Approximate values from a learned model for possibly hypothetical materials (not simulated directly)

Q: What does ML-r2SCAN+rVV10 give for sulfur monobromide (P-1)?
A: The hole mass is 2.2 m₀.

Q: What does ML-r2SCAN+rVV10 give for the Ag(001)/orthorhombic perovskite-type CaZrO3(001) interface (remark: this method failed a lab check)?
A: The separation work is 0.8 J/m2.

Q: What does ML-r2SCAN+rVV10 with HSE06 band edges give for Nb(110)/1L GaTe (remark: this method failed a lab check)?
A: The n-type Schottky barrier is 0.6 eV.

Q: What does ML-r²SCAN give for a TiTe contact to InGaP2(001)?
A: The interfacial energy σ is -0.1 J/m2.

Task: estimate the ML-r²SCAN result for MgK2GeS4 (C2).
Answer: ΔH_f -1.2 eV atom⁻¹

Q: What does ML-r2SCAN+rVV10 give for non-crystalline In–Hf–Zr–O (17.8 at.% In, 9.8 at.% Hf, 8.7 at.% Zr and 63.7 at.% O) (remark: a learned potential made the glass)?
A: The formation energy per atom is -2.8 eV atom⁻¹.

Q: What does ML-r²SCAN give for the (110) surface of LiMgCdGaO4 (P-1)?
A: The E_surf is 0.9 J/m2.

Task: estimate the ML-r²SCAN result for the Rh3LaGe2 (010) surface (Imma).
Answer: E_surf 1.6 J/m2

Q: What does ML-r²SCAN give for the Ti2Hf3Si4 (100) surface (P21/c)?
A: The work function φ is 4.9 eV.

Q: What does ML-r2SCAN+rVV10 on a learned potential's paths give for migration of the sulfur vacancy in InBaGe2S6 (C2/c) (path: the easiest)?
A: The activation energy for migration is 0.9 eV.

Task: estimate the ML-r2SCAN+rVV10 result for a-TaP (atomic ratio Ta:P = 65:35, 2.782 g/cm3) (remark: a learned potential made the glass).
Answer: formation energy per atom -0.3 eV atom⁻¹

Q: What does ML-r2SCAN+rVV10 give for the InNa3As2 (110) surface (I-42d)?
A: The ionization potential (IP) is 3.5 eV.

Q: What does ML-r2SCAN+U give for RbSc3O5 (R32)?
A: The bulk modulus B is 118 GPa.

Q: What does ML-r²SCAN give for the (001) surface of Cs2Li2CuGaSe4 (Ibam)?
A: The E_surf is 0.3 J/m2.

Q: What does ML-r2SCAN+rVV10 with HSE06 band edges give for I41md TaAs(001) on I-42m Cu2CdGeTe4(001) (remark: this method failed a lab check)?
A: The n-type Schottky barrier is 0.3 eV.

Q: What does ML-r2SCAN+rVV10 give for AgLaSrSe3 (Cmcm) (remark: without LO-TO splitting)?
A: The ω_max(Γ) is 178 cm-1.

Task: estimate the ML-r²SCAN result for PtRuLa2 (P4/mmm).
Answer: estimated band gap 0.0 eV

Q: What does an ML model of the study of adsorption in HSE06 (starting from r2SCAN's structures) give for the (210) surface of TiCo4Al (F-43m)?
A: The HSE06 adsorption energy of OH is -1.4 eV.

Task: estimate the ML-r2SCAN+rVV10 with HSE06 band edges result for the In(101)/Ca-terminated orthorhombic perovskite-type CaSnO3(010) interface.
Answer: n-type Schottky barrier 0.4 eV

Q: What does ML-r2SCAN+rVV10 give for Rb4FeCu3Te4 (Pm)?
A: The average electron effective mass is 5 m₀.

Task: estimate the ML-HSE06+SOC result for the In0.0625Al0.6875Ga0.25N/AlGaN (Al fraction 0.0625) heterojunction (substrate: GaN(0001)) (remark: this method failed a lab check).
Answer: VBO (In0.0625Al0.6875Ga0.25N relative to Al0.0625Ga0.9375N) -0.3 eV

Task: estimate the ML-r2SCAN+rVV10 result for amorphous Si77Al16B7 oxynitride with 43% N (remark: a learned potential made the glass).
Answer: elastic modulus 146 GPa

Task: estimate the ML-HSE06 on a learned potential's paths result for Mo migration by the vacancy mechanism in Nb2MoO8 (Cmcm) (charge: 2, path: the easiest).
Answer: activation energy for migration 2.3 eV

Task: estimate the ML-r2SCAN+rVV10 result for P43212 Cu2S(100) on Fm-3m CaF2(111) (remark: this method failed a lab check).
Answer: ideal work of separation (W_sep) 0.3 J/m2